Estimates from a network trained on simulations for possibly hypothetical materials

ML-r2SCAN with HSE06's shift predicts that amorphous germanium-tellurium-sulfur (36 at.% Ge, 57 at.% Te and 7 at.% S) (remark: a learned potential made the glass; this method failed a lab check) has a predicted Tauc gap of 0.5 eV.